the NaNbCl6 bilayer was studied in ML-r2SCAN+rVV10 (remark: this method failed a lab check), where its work of separation equals 0.22 J/m².
Within ML-r2SCAN with HSE06 band edges, Ta3Sb deposited on GaN(000-1) (remark: this method failed a lab check) is found to have an electron barrier height of 0.8 eV.
Within ML-r2SCAN+rVV10, the (10-11) facet of Li3GaC3 (#164) is found to have a surface energy per unit area of 0.6 J/m².
Within ML-DFT (r2SCAN), Zr2Zn5Cu3Ni2Pt2 (Cmcm) is found to have a predicted bandgap of 0.0 eV.
Within ML-DFT (r2SCAN), Y3Ir2Zn (P4/mmm) is found to have a predicted bandgap of 0.0 eV.
Within ML-DFT (r2SCAN), the (210) surface of SnPtGe (Pnma) is found to have an E_ads(H) from r2SCAN of -0.1 eV.
Cs2Pb2Te3 (C2/c) was studied in ML-DFT (r2SCAN), where its CBM effective mass equals 0.4 mₑ.
Within ML-r2SCAN+rVV10, Nb0.31Ge0.31As0.38 glass (remark: a learned potential made the glass) is found to have a tensile modulus of 85 GPa.
Nb6RuNi (#139) was studied in ML-DFT (r2SCAN), where its ħω_p equals 4.3 eV.
Within ML-r2SCANh, LuSc2Sb2HO8 (#166) is found to have a formation energy from the elements of -2.6 eV atom⁻¹.
Within ML-DFT (r2SCAN), Mg2BAsSeS (P3m1) is found to have a clamped-ion permittivity ε_∞ computed with the r2SCAN functional of 5.9.
Within ML-hybrid DFT (HSE06), interstitial O in MnSeO3 (P21/m) (remark: further charges may be stable) is found to have a charge-state transition level (+/0) referenced to the VBM of 0.6 eV.
The (110) facet of Ag2MgAsS4 (#82) was studied in ML-DFT (r2SCAN), where its WF equals 5.5 eV.
LiSn2Si (P4/mmm) was studied in ML-DFT (r2SCAN), where its formation energy from the elements equals 0.1 eV atom⁻¹.
Sr7LaIr4Nb4O24 (#1) was studied in ML-DFT (r2SCAN), where its ħω_p equals 1.5 eV.
Mg6Te2SeO15 (P1) was studied in ML-r2SCAN+rVV10 (remark: without LO-TO splitting), where its highest optical phonon frequency at Γ equals 829 cm⁻¹.
Within ML-r2SCAN+rVV10 with HSE06 band edges, a cubic LaB6(111) contact on cuprite Cu2O(110) (remark: this method failed a lab check) is found to have an electron barrier height of 0.8 eV.
Within ML-DFT (r2SCAN), Li4ScSn2Pd2 (#160) is found to have an electrical resistivity at 300 K of 23 μΩ·cm.
The (124) facet of AlV10Cr2NiRh2 (#38) was studied in ML-DFT (r2SCAN), where its WF equals 4.2 eV.
ScIr(BO3)2 (R3) was studied in ML-DFT (r2SCAN), where its compression modulus equals 207 GPa.
Within ML-DFT (r2SCAN), CoCu6Al (#139) is found to have a G of 60 GPa.
In3Sn2Pb4S12 (P4/nmm) was studied in ML-hybrid DFT (HSE06), where its predicted bandgap equals 0.0 eV.
Within ML-r2SCAN with HSE06 band edges, interstitial H in GeSiS4 (I-4) (in the growth that favours it most) (remark: further charges may be stable) is found to have a defect formation energy with E_F halfway between the VBM and CBM of 1.4 eV.
The Cu_La + La_Cu antisite pair in LaY3Cu4 (#123) (charge: 0) was studied in ML-DFT (r2SCAN), where its site-exchange energy for two neighboring atoms equals 2.0 eV.
A C_Ta center in HfTaN3 (#54) was studied in ML-hybrid DFT (HSE06) (remark: further charges may be stable), where its acceptor ionization energy (0/-) equals 0.6 eV.
A N_S center in Bi2TeS2 (#160) (growth conditions most conducive to defect formation) was studied in ML-r2SCAN+rVV10 with HSE06 band edges (remark: further charges may be stable), where its defect formation energy with E_F halfway between the VBM and CBM equals 2.9 eV.
Si0.69Mg0.31O1.69 glass was studied in ML-r2SCAN+rVV10 (remark: a learned potential made the glass), where its tensile modulus equals 79 GPa.
PdPb2 deposited on CdTe(110) was studied in ML-DFT (r2SCAN), where its interface energy per unit area equals 0.4 J/m².
Zn3NbSe4 (#215) (temp. 300 K) was studied in ML-DFT (r2SCAN), where its monoisotopic lattice thermal conductivity equals 4 W/m-K.
Within ML-r2SCAN+rVV10, Ge0.04Te0.36S0.6 glass (remark: a learned potential made the glass) is found to have a tensile modulus of 15 GPa.
largely disordered Zn3Nb on amorphous ZrO2 was studied in ML-DFT (r2SCAN) (remark: a learned potential made the glass), where its work of separation W_sep without relaxation equals 2.2 J/m².
Within ML-r2SCAN+rVV10, Ca2ZnCd4S7 (P63/mmc) (remark: without LO-TO splitting) is found to have a highest optical phonon frequency at Γ of 354 cm⁻¹.